Li2TlAsS4 (#121) was studied in ML-r²SCAN, where its isotropic average of the lattice thermal conductivity tensor at 300 K without isotopic disorder (phonon Boltzmann equation, r2SCAN meta-GGA) equals 0.6 W m⁻¹ K⁻¹. Within ML-r²SCAN, LiMgIrH6 (#163) (temperature: 300) is found to have an isotropic average of the lattice thermal conductivity tensor at 300 K without isotopic disorder (phonon Boltzmann equation, r2SCAN meta-GGA) of 5 W m⁻¹ K⁻¹.